At the ML-r²SCAN+rVV10 level, Bi(0001)/TaC(110) (rock salt type) (remark: this method failed a lab check) shows an ideal work of separation of 1.56 J/m².
At the ML-DFT (r2SCAN) level, the RaIn2F8(111) surface (C2/m, No. 12) shows a surface energy per unit area of 0.48 J/m².